crystal & space group & method & atomic volume [A^3/atom] \\
\hline
monoclinic Li3SmAt6 & C2/m, #12 & ML-r²SCAN+rVV10 & 36.4 \\